# Neural-network predictions for possibly hypothetical materials

When SnSrK2Cl6 (#146) is calculated with ML-r2SCAN+rVV10, the energy spacing of the two uppermost valence bands is 1.593 eV.
When Ge6H8BKN4 (#36) is calculated with ML-r2SCAN+rVV10, the energy spacing of the two uppermost valence bands is 0.034 eV.
We ran ML-r2SCAN+rVV10 on C22H14N8O14 (P-1) and found that its energy spacing of the two uppermost valence bands is 0.034 eV.
When CsAuPHfS2 (#1) is calculated with ML-r2SCAN+rVV10, the energy spacing of the two uppermost valence bands is 0.601 eV.
We ran ML-r2SCAN+rVV10 on AlAs2IrSe8 (#1) and found that its energy spacing of the two uppermost valence bands is 0.262 eV.
We ran ML-r2SCAN on Sc7Y7Ac4Se10O46 (#163) and found that its energy spacing of the two uppermost valence bands is 0.000 eV.
We ran ML-r2SCAN+rVV10 on C16H13Br2NO (#11) and found that its energy spacing of the two uppermost valence bands is 0.006 eV.
When ThSrO3 (#74) is calculated with ML-r2SCAN, the energy spacing of the two uppermost valence bands is 0.108 eV.
When Sr3PbCl8 (I4/mmm) is calculated with ML-r2SCAN+rVV10, the energy spacing of the two uppermost valence bands is 0.402 eV.
When PdRb2I2Cl2 (#25) is calculated with ML-r2SCAN+rVV10, the energy spacing of the two uppermost valence bands is 0.041 eV.
When Ba2GeBiTe2Se (#1) is calculated with ML-r2SCAN+rVV10, the energy spacing of the two uppermost valence bands is 0.367 eV.
When ThNCl (R-3m) is calculated with ML-r2SCAN+rVV10, the energy spacing of the two uppermost valence bands is 0.956 eV.